Estimated by a model fitted to DFT

* Gd2BiO2 (103)/Mg2Si (111) interface: ML-r2SCAN+rVV10 (remark: this method failed a lab check: work of separation) interfacial work of separation 1 J/m²
* Pm-3n Mo3Si(111) on R-3m RbErS2(0001): ML-r2SCAN+rVV10 (remark: this method failed a lab check: work of separation) interfacial work of separation 0.4 J/m²
* CuAl2 (211)/ZnSnSb2 (110) interface: ML-r2SCAN+rVV10 (remark: this method failed a lab check: work of separation) interfacial work of separation 1.2 J/m²
* Ti5Si3 (10-11)/MgTe (11-20) interface: ML-r2SCAN+rVV10 (remark: this method failed a lab check: work of separation) interfacial work of separation 1.4 J/m²
* bcc W (100)/Co2Si (100) interface: ML-r2SCAN+rVV10 interfacial work of separation 6.5 J/m²
* Hf5Te4 (100)/TmAu (100) interface: ML-r2SCAN+rVV10 interfacial work of separation 1.6 J/m²
* MgPd (100)/V2GaC (10-10) interface: ML-r2SCAN+rVV10 interfacial work of separation 2.1 J/m²
* PbS (110)/In4Se3 (010) interface: ML-r2SCAN+rVV10 interfacial work of separation 0.5 J/m²
* Nd2O2Se (0001)/AlInP2 (100) [zincblende (110)] interface: ML-r2SCAN+rVV10 interfacial work of separation 0.8 J/m²
* CuSe2 (101)/HoTe (100) interface: ML-r2SCAN+rVV10 interfacial work of separation 1.4 J/m²
* Pd3B (110)/ZrGeO4 (001) interface: ML-r2SCAN+rVV10 (remark: this method failed a lab check: work of separation) interfacial work of separation 1.3 J/m²
* VN (100)/LaYO3 (100) interface: ML-r2SCAN+rVV10 (remark: this method failed a lab check: work of separation) interfacial work of separation 1.4 J/m²
* TaN (10-11) (P-6m2)/Ti2GaN (10-10) interface: ML-r2SCAN+rVV10 interfacial work of separation 2.3 J/m²
* CsS (010)/AlPO4 (0001) interface: ML-r2SCAN+rVV10 interfacial work of separation 1.3 J/m²
* Ta4AlC3 (0001)/TiRu (110) interface: ML-r2SCAN+rVV10 interfacial work of separation 5.2 J/m²
* R-3c InF3(11-20) on P42/mnm SnO2(110): ML-r2SCAN+rVV10 interfacial work of separation 1.6 J/m²